Estimated by a model fitted to DFT

NdPt$_{2}$(110) covered by ScPd$_{3}$(100)
functional: ML-estimated r²SCAN+rVV10
ideal work of separation (W$_{sep}$): 3.31 J/m2

P-3m1 BaMg2P2(0001) on P21/c TaON(100)
functional: ML-estimated r²SCAN+rVV10
ideal work of separation (W$_{sep}$): 1.03 J/m2

Fd-3m MgCu2(100) on Pnma Cr3C2(001)
functional: ML-estimated r²SCAN+rVV10
ideal work of separation (W$_{sep}$): 3.09 J/m2

BaSiO$_{3}$(001) covered by In(101)
functional: ML-estimated r²SCAN+rVV10
remark: this method failed a lab check: work of separation
ideal work of separation (W$_{sep}$): 0.56 J/m2

Be(0001) on MoO3(100) (molybdite structure)
functional: ML-estimated r²SCAN+rVV10
remark: this method failed a lab check: a work of adhesion's change between two substrates
separation work: 2.58 J/m2

I4/mcm Mo5Si3(110) on Fm-3m SnTe(100)
functional: ML-estimated r²SCAN+rVV10
remark: this method failed a lab check: work of separation
ideal work of separation (W$_{sep}$): 2.15 J/m2

V$_{2}$O$_{5}$(001) covered by Mo$_{3}$Ge(111)
functional: ML-estimated r²SCAN+rVV10
remark: this method failed a lab check: work of separation
ideal work of separation (W$_{sep}$): 3.03 J/m2

Fm-3m ThGe(100) on P63/mmc SrCuAs(0001)
functional: ML-estimated r²SCAN+rVV10
remark: this method failed a lab check: work of separation
ideal work of separation (W$_{sep}$): 0.74 J/m2

CoAl(111) covered by Co$_{2}$B(101)
functional: ML-estimated r²SCAN+rVV10
ideal work of separation (W$_{sep}$): 4.67 J/m2

Te$_{4}$O$_{9}$(0001) covered by Nb$_{3}$B$_{4}$(001)
functional: ML-estimated r²SCAN+rVV10
remark: this method failed a lab check: work of separation
ideal work of separation (W$_{sep}$): 3.05 J/m2

In(110) covered by HfSi(001)
functional: ML-estimated r²SCAN+rVV10
ideal work of separation (W$_{sep}$): 1.75 J/m2

I-42m Cu2ZnGeSe4(103) on C2/c SnNb2O6(100)
functional: ML-estimated r²SCAN+rVV10
ideal work of separation (W$_{sep}$): 0.38 J/m2

Cu(001)/TaN-terminated ε-TaN-structured TaN(11$\bar{2}$1) stack
functional: ML-estimated r²SCAN+rVV10
remark: this method has passed no lab check, and failed one on pairs that react
separation work: 2.65 J/m2

Al(001) on C(0001) (graphite structure)
functional: ML-estimated r²SCAN+rVV10
remark: this method failed its lab check
separation work: 0.33 J/m2

P63/mmc Zr(0001) on P21/c LaTaO4(100)
functional: ML-estimated r²SCAN+rVV10
remark: this method failed a lab check: work of separation
ideal work of separation (W$_{sep}$): 1.6 J/m2

P63/mmc Ru(10-11) on P-3m1 MgBe2N2(0001)
functional: ML-estimated r²SCAN+rVV10
remark: this method failed a lab check: work of separation
ideal work of separation (W$_{sep}$): 2.06 J/m2

Cs$_{2}$PbCl$_{6}$(111) covered by Ar(111)
functional: ML-estimated r²SCAN+rVV10
ideal work of separation (W$_{sep}$): 0.09 J/m2

Fe$_{3}$Al(111) covered by Ti$_{3}$Se$_{4}$(10$\bar{1}$0)
functional: ML-estimated r²SCAN+rVV10
ideal work of separation (W$_{sep}$): 1.88 J/m2

CuZn(110) on B-ended ScB2(11−21) (aluminium diboride structure)
functional: ML-estimated r²SCAN+rVV10
remark: this method has passed no lab check, and failed one on pairs that react
separation work: 3.2 J/m2

C2/m NbSb2(10-1) on Fm-3m LuN(100)
functional: ML-estimated r²SCAN+rVV10
remark: this method failed a lab check: work of separation
ideal work of separation (W$_{sep}$): 0.78 J/m2

Pd(111) covered by W$_{5}$Si$_{3}$(110)
functional: ML-estimated r²SCAN+rVV10
ideal work of separation (W$_{sep}$): 4.83 J/m2

LiZn(111) covered by Sb$_{2}$Te(0001)
functional: ML-estimated r²SCAN+rVV10
ideal work of separation (W$_{sep}$): 1.02 J/m2

AlN(11$\bar{2}$0) covered by Bi$_{2}$Ru$_{2}$O$_{7}$(100)
functional: ML-estimated r²SCAN+rVV10
remark: this method failed a lab check: work of separation
ideal work of separation (W$_{sep}$): 2.23 J/m2

Sb(0001)/RhSi(001) stack
functional: ML-estimated r²SCAN+rVV10
remark: this method has passed no lab check, and failed one on pairs that react
separation work: 1.19 J/m2